Approximate values: calculated results with some random noise added.

The approximate HSE06 prediction for the energy for Al-site substitution in the AlN interior with respect to the main interfacial site of beryllium substituted for aluminum or gallium at the interface between AlN and the GaN(0001) substrate (incorporated dose: 2.85x10^14 at/cm2) is 0.06 eV.
The approximate HSE06 ΔE (substituting for Si in Si atomic layer 2, relative to the main interface site) for sulfur substituted for germanium or silicon at the interface of Ge grown on Si(111) (incorporated dose: 1.95x10^14 at/cm2) is 0.02 eV.
Note on carbon substituted for arsenic or phosphorus at the interface between In$_{0.5}$Ga$_{0.5}$As and the InP(001) substrate (incorporated dose: 1.43x10^14 at/cm2): energy for P-site substitution in the InP interior with respect to the main interfacial site with approximate HSE06 is 0.2 eV.
The approximate r²SCAN prediction for the relative energy when substituting for Ge in the first Ge atomic layer (main interface site = 0) of aluminum substituted for germanium or silicon at the interface of Ge grown on Si(110) (incorporated dose: 1.59x10^14 at/cm2) is 0.11 eV.
If you need the energy on the N site in the first atomic layer of Al$_{0.25}$Ga$_{0.75}$N relative to the main interface site for S in place of N at the interface of Al0.25Ga0.75N on GaN(0001) (2.85×10¹⁴ per cm²), approximate HSE06 gives -0.01 eV.
Method: approximate r²SCAN; property: energy on the Al site in the first atomic layer of AlAs relative to the main interface site; structure: indium substituted for aluminum or gallium at the interface between AlAs and the GaAs(001) substrate (incorporated dose: 1.56x10^14 at/cm2); value: -0.05 eV.
